Q: What does ML-r2SCAN+rVV10 give for the Ir(001)/CoSi2(110) interface (remark: this method failed a lab check)?
A: The ideal work of separation is 5.3 J m-2.

Task: estimate the ML-r2SCAN+rVV10 result for Rh(111) on HfGeO4(001) (scheelite structure) (remark: this method failed a lab check).
Answer: ideal work of separation 1.3 J m-2